ML-r2SCAN meta-GGA predicts that ErGa3 deposited on ZnS(110) has an interface energy of -0.4 J/m².
ML-r2SCAN+rVV10 gives 1L Bi2Se3/Mo(111) a unrelaxed work of separation of 4.4 J/m².
ML-r2SCAN+rVV10 with HSE06 band edges predicts that Fm-3m CoSi2(111) on P4/nmm CaHCl(001) (remark: this method failed a lab check) has an electron barrier of 2.8 eV.
ML-r2SCAN meta-GGA gives AgTh4YAs4 in #87 a bulk modulus of 94 GPa.
ML-r2SCAN meta-GGA gives As dissolved in Pt at 600 K a free energy of segregation to grain boundaries of -0.7 eV.
ML-HSE06 hybrid DFT predicts that Ni2TiEu2SO8 in #4 has an estimated band gap of 1.6 eV.
ML-r2SCAN meta-GGA predicts that amorphous Si45Mg43Y6Al6 oxide (remark: a learned potential made the glass) has an estimated gap with tail states of 4.3 eV.
ML-r2SCAN+rVV10 with HSE06 band edges gives NbTe4(100) [P4/mcc]/Ag3PS4(110) [Pmn21] (remark: this method failed a lab check) an electron barrier of 1.6 eV.
ML-r2SCAN+rVV10 predicts that the Ta2B(101)–Ru(0001) interface (remark: this method failed a lab check) has a work of separation of 5.3 J/m².
ML-r2SCAN meta-GGA gives CoPrH6 in #166 a mean electron mass of 0.7 electron masses.
ML-r2SCAN meta-GGA predicts that a Mn3Sn/amorphous Al2O3 gate stack, with 7 O/nm² at the interface (remark: a learned potential made the glass; this method failed a lab check) has an effective work function of 5.1 eV.
ML-r2SCAN meta-GGA predicts that CaSiAl2O6 in #148 has a bulk modulus of 164 GPa.
ML-r2SCAN+rVV10 predicts that a (10-17)-oriented surface of Mn4MgS5 in #166 (from the bulk band edges) has an ionization potential of 5.0 eV.
ML-r2SCAN meta-GGA gives Co4Hf3Mg in #166 a plasma frequency of 3.6 eV.
ML-r2SCAN+rVV10 with HSE06 band edges gives the NaF(110)–Na(110) interface an electron barrier of 1.7 eV.
ML-r2SCAN+rVV10 gives glassy Si–Hf–B–O–N (22.9 at.% Si, 12.4 at.% Hf, 3.5 at.% B, 31.8 at.% O and 29.4 at.% N) (remark: a learned potential made the glass) a Young's modulus of 138 GPa.
ML-r2SCAN+rVV10 gives ordered HgTe0.2Se0.8 in #82 an energy of formation of -0.2 eV per atom.
ML-r2SCAN meta-GGA gives Ni2SF in #74 a plasma frequency of 2.9 eV.
ML-r2SCAN meta-GGA gives a (001)-oriented surface of ZrK2O3 in #12 an ionization potential of 2.3 eV.
ML-r2SCAN meta-GGA gives Al in Ru at 850 K a free energy of segregation to grain boundaries of -0.4 eV.
ML-r2SCAN meta-GGA gives Cu4MnTh in #216 a shear modulus of 43 GPa.
ML-r2SCAN meta-GGA predicts that a neutral missing nitrogen atom in GaTi2N in #194 (N-rich regime) has a defect formation energy of 5.0 eV.
ML-HSE06 hybrid DFT gives ErAsSe in Pnma (remark: 4f levels left out) an estimated band gap of 0.1 eV.
ML-r2SCAN+rVV10 predicts that the (109) surface of Fe2AsO2 in I4/mmm has a work function of 4.7 eV.